Neither calculated nor measured, every value below is a machine-learned model's estimate of what the named method would find. Some random noise has been added.

Going by ML-estimated hybrid DFT (HSE06), the binding energy (positive if they attract) (between neutral defects) for the vacancy–Au complex (V_N–Au_i) in wurtzite AlN (P6_3mc, no. 186) should be about 6.7 eV.
For a defect pair of B at an interstitial site and a Na dopant on a Ti site in tetragonal SrTiO₃ (I4/mcm), the ML-estimated hybrid DFT (HSE06) binding energy (positive if they attract) (between neutral defects) is 5.6 eV.
ML-estimated hybrid DFT (HSE06) binding energy Eb (positive = bound) for neutral defects for Au(i)-Zr(i) in anatase TiO2 (I4_1/amd): about 0.7 eV.
Method: ML-estimated hybrid DFT (HSE06); property: pairing energy (positive = bound) for neutral defects; structure: the nitrogen–rhenium complex (NO–ReHf) in monoclinic HfO₂; value: 2.1 eV.
Using ML-estimated hybrid DFT (HSE06), we find that the pairing energy (neutral pair from neutral constituents, energy released on pairing) for the H_O-Cl_O complex in wurtzite BeO is 4.2 eV.
Here the pair binding energy (neutral pair from neutral constituents, positive means attraction) for a nearest-neighbor Ag_i–Mn_i pair in 3C-carborundum is given by ML-estimated hybrid DFT (HSE06) as 2.02 eV.
Checked the ML-estimated hybrid DFT (HSE06) complex binding energy (energy released on pairing) for neutral pair from neutral constituents for a Zr–B defect pair (Zr_Si–B_i) in 4H-SiC and got 1.0 eV.
Within ML-estimated hybrid DFT (HSE06), the pair binding energy (> 0 is attractive) for neutral defects for the Ba-Zr pair (BaCu–ZrCu) in copper(I) oxide (Pn$\bar{3}$m, #224) comes to 1.0 eV.
What does ML-estimated hybrid DFT (HSE06) give for the binding energy (positive if they attract) (between neutral defects) of a nearest-neighbor B_i–Ba_Ge pair in rutile germanium oxide? 5.4 eV.
The binding energy (positive if they attract) (between neutral defects) that ML-estimated hybrid DFT (HSE06) assigns to the Ru–Mo complex (Ru_Al–Mo_Al) in alpha-Al2O3 is 1.9 eV.
The ML-estimated hybrid DFT (HSE06) functional places the binding energy (positive if they attract) (between neutral defects) for Mg_{Be}–N_{i} in wurtzite beryllium oxide (P6_3mc, No. 186) at 1.7 eV.
For a system consisting of the silver interstitial neighboring the aluminum interstitial (Ag_i–Al_i) in Si2N2O (disilicon dinitride oxide) (Cmc21, orthorhombic), the ML-estimated hybrid DFT (HSE06) binding energy (positive if they attract) (between neutral defects) is about 1.2 eV.
The short answer is that the ML-estimated hybrid DFT (HSE06) binding energy (cost of moving the two defects far apart, all species neutral) for Sc on the W sublattice and Cl at a site normally held by Se on neighbouring sites in 1L WSe₂ is 2.03 eV.
Our ML-estimated hybrid DFT (HSE06) estimate of the complex binding energy (positive if bound) for neutral pair from neutral constituents for Se on O's site next to interstitial Ag in InGaZnO4 (P2/m, an ordered alloy) is -0.1 eV.
The short answer is that the ML-estimated hybrid DFT (HSE06) binding energy (neutral defects, energy released on pairing) for vanadium at an interstitial site next to cobalt at an interstitial site in CuAu-I ordered In0.5Ga0.5As (P-4m2, tetragonal, long-range-ordered alloy) is 1.9 eV.
When Bi on O's site next to Si on O's site in alpha-quartz GeO2 (P3121) is treated with ML-estimated hybrid DFT (HSE06), the association energy (neutral defects, isolated defects minus complex) is 0.8 eV.
Note on W on Zn's site next to interstitial O in zinc-blende ZnSe (F-43m): pairing energy for neutral defects (positive if bound) with ML-estimated hybrid DFT (HSE06) is 4.4 eV.
For the pairing energy (neutral pair from neutral constituents, isolated defects minus complex) of the complex formed by a Si vacancy and substitutional Ca on the N site in sinoite (Si₂N₂O), ML-estimated hybrid DFT (HSE06) yields 7.5 eV.
